These calculated values have been blurred a little, so none is exact.

The approximate r2SCAN with HSE06 band edges functional places the hole barrier for Ta5As4 on Si(110) (remark: this method failed its lab check) at about -0.06 eV.
This section concerns the a-Sc0.6Sn0.4O1.7–GaN interface (remark: a learned potential made the glass), whose hole barrier in approximate r2SCAN with hybrid band edges is 0.79 eV.
The hole barrier that approximate r2SCAN with HSE06 band edges assigns to YCo5 on 6H-SiC (0001) (remark: this method failed its lab check) is 1.3 eV.
Method: approximate r2SCAN with HSE06 band edges; property: hole barrier; structure: CuS2 on AlN (000-1) (remark: this method failed its lab check); value: 2.24 eV.
What does approximate r2SCAN with HSE06 band edges give for the hole barrier of crystalline Ti3NbN4 on amorphous Al2O3 with 4.5 O/nm² between them (remark: a learned potential made the glass; doubtful)? 2.9 eV.
In approximate r2SCAN with HSE06 band edges, the hole barrier associated with PdSi on AlP (001) (remark: this method failed a lab check: a barrier's change between two contacts on one III–V crystal; this method failed a lab check: a barrier's change between two nitrides or other such compounds on Si or Ge) is 1.1 eV.
This section concerns the InTe (100)/monoclinic HfZrO4 (001) [ferroelectric hafnia (100)] interface (remark: this method failed a lab check: a barrier's change between two metals on one substrate), whose hole barrier in approximate r2SCAN+rVV10 with HSE06 band edges is about 3.97 eV.
We consider Ca on O-terminated diamond (001) (remark: this method failed its lab check), for which the approximate r2SCAN with HSE06 band edges hole barrier is about 1.00 eV.
Checked the approximate r2SCAN with hybrid band edges hole barrier for the a-Hf0.8Zr0.2O1.45N0.36–Si interface (remark: a learned potential made the glass; this method failed its lab check) and got about 2.9 eV.
When Nb3In on 4H-SiC (0001) (remark: this method failed its lab check) is treated with approximate r2SCAN with HSE06 band edges, the hole barrier is 2.22 eV.
Note on TiSi on O-terminated diamond (001) (remark: this method failed its lab check): hole barrier with approximate r2SCAN with HSE06 band edges is 1.7 eV.
The hole barrier for TiSi on ZnS (110) (remark: this method failed a lab check: a barrier's change between two contacts on one III–V crystal; this method failed a lab check: a barrier's change between two nitrides or other such compounds on Si or Ge), according to approximate r2SCAN with HSE06 band edges, is about 1.59 eV.
Applied to P-6m2 WN(10-12) on Cmc21 BaZnF4(010) (remark: this method failed a lab check: a barrier's change between two metals on one substrate), approximate r2SCAN+rVV10 with HSE06 band edges gives the hole barrier as 6.17 eV.
